Compound & Symmetry & System & Method & Remark & Result \\
\hline
a-Si$_{25.4}$Al$_{11.9}$B$_{5.1}$O$_{20.2}$N$_{37.4}$ & - & - & ML-r2SCAN+rVV10 & a learned potential made the glass & formation energy relative to the pure elements -1.70 eV atom⁻¹ \\
(0 1 0) RePd$_8$ surface & Pnn2 & - & ML-r2SCAN & - & surface energy 1.65 J/m² \\
amorphous molybdenum-yttrium-silicon alloy (65 at.% Mo, 24 at.% Y and 11 at.% Si) & - & - & ML-r2SCAN & a learned potential made the glass & formation energy relative to the pure elements 0.12 eV atom⁻¹ \\
BaLaAgSeS$_2$ & Cmcm & - & ML-r2SCAN & without LO-TO splitting & maximum zone-center phonon frequency (no LO-TO splitting) 249 cm⁻¹ \\
HfSn$_2$S$_6$ & P$\bar{3}$1m & - & ML-HSE06 & - & ion-clamped dielectric constant 6.78 \\
Mg$_2$V$_6$ZnCo$_6$Rh$_{15}$ & P4/mmm & - & ML-r2SCAN & - & enthalpy of formation -0.32 eV atom⁻¹ \\
NaGeS$_2$ & P$\bar{1}$ & Cl at the S position (ClS) & ML-HSE06 & further charges may be stable & (0/+1) donor level above the valence band 1.82 eV \\
Fm-3m Li2O(111) on I-42d AgGaSe2(103) & - & - & ML-r2SCAN+rVV10 with HSE06 band edges & - & valence band discontinuity ΔE$_v$ (positive if higher in Li$_2$O) -0.78 eV \\